Estimates, from a fitted model

# ML-estimated ionization energy IE [eV]; ML-estimated optical dielectric constant; ML-estimated volume per atom [Å³]
Eu4Ti2FeS9 (europium titanium iron sulfide) | 4.6 8 21.9
As7.6In0.4S8.1 [C2/c] | 6.1 7.2 25.1
Na3Ni2S4 (sodium nickel sulfide) | 4.9 5.7 19.24
K3Bi2Br9 (potassium bismuth bromide) | 7.0 4.0 35.9
CrN2Cl9 | 7.9 3.5 25.3
Zn1.5Bi0.5N2 (zinc bismuth nitride) | 5.7 7.4 13.04
PbI4 (lead iodide) | 6.4 6.8 44.2
Al0.9In0.1P (aluminum indium phosphide) [F-43m] | 6.3 7.5 21.0
Zn0.67Sn1.33N2 (zinc tin nitride) | 5.6 6.9 13.51
BaZn1.88Cd0.12P2 (barium zinc cadmium phosphide) | 4.5 11 21.7
ZrS0.53Se1.47 [P-3m1] | 6.3 9 24.4
BaHgSeF | 5.2 5.5 24.3
SbRhSe | 5.3 19 19.59
BaCoFO [P4/nmm] | 3.4 4.2 16.03
Sn2Se3 | 5.1 12 26.1
H4C2HgIN5 | 6.6 3.6 14.10
KRb2P | 1.9 5.7 36.4
Sr4TiSb4 (strontium titanium antimonide) | 3.8 9 34.0
ZnAs6H4S4O4 | 6.7 4.6 17.73
GePtS3 | 6.6 7.9 20.9
Li4Ca2Zn(SiN3)2 [C2/m] | 3.6 4.5 10.79
H11PtC4N5Cl2 | 7.1 2.9 10.80